{"compound": "C6H8N2O", "space_group": "P21/c", "method": "ML-r²SCAN", "total (electronic + ionic) dielectric constant": 4.1}
{"compound": "LiTa2N3", "space_group": "P63/mcm", "method": "ML-r²SCAN", "predicted band gap E_g [eV]": 0.0}
{"compound": "silicon carbide", "space_group": "R3m", "system": "interstitial hydrogen atom", "method": "ML-HSE", "remark": "further charges may be stable", "E(+/0) - E_VBM [eV]": 2.1}
{"compound": "nickel niobate", "space_group": "Cc", "method": "ML-r²SCAN", "r2SCAN electronic dielectric constant": 5.8}